crystal & space group & system & functional & remark & result \\
\hline
face-centered cubic Pd & - & dilute Sn solute & ML-DFT (r2SCAN) & - & solution enthalpy referenced to the pure solute element -2.04 eV \\
amorphous Si–La–O–N (31.4 at.% Si, 8.3 at.% La, 30.1 at.% O and 30.1 at.% N) & - & - & ML-r2SCAN+rVV10 & a learned potential made the glass & formation energy -2.15 eV atom⁻¹ \\
CaSi2P2 & P42mc & - & ML-DFT (r2SCAN) & - & ε∞ 10.2 \\
barium nickel thorium oxide Ba2NiThO6 & C2/m & - & ML-DFT (r2SCAN) & - & effective mass (holes) 2.38 mₑ \\